SrAl2Ti2O8 (P-3) by ML-r2SCAN -> distance to the next conduction band 0.03 eV
BaPbV2O7 (Pc) by ML-r2SCAN+rVV10 -> distance to the next conduction band 0.01 eV
AgSc5Se4S4 (P-42m) by ML-r2SCAN+rVV10 -> distance to the next conduction band 0.08 eV
Al2W3N6 (Cmce) by ML-r2SCAN -> distance to the next conduction band 0.16 eV
C16H15Cl3S5 (P-1) by ML-r2SCAN+rVV10 -> distance to the next conduction band 0.09 eV
As4SnS7 (Pmn2_1) by ML-r2SCAN+rVV10 -> distance to the next conduction band 0.02 eV
CaCd2I3Cl3 (I41/a) by ML-r2SCAN+rVV10 -> distance to the next conduction band 0.49 eV
LiYW2O8 (P2/c) by ML-r2SCAN -> distance to the next conduction band 0.03 eV